Properties predicted by machine learning for real and hypothetical materials:

We ran ML-r2SCAN+D3 on Te0.73Sb0.27 glass (remark: a learned potential made the glass) and found that its estimated Eg (without band tails) is 0.85 eV.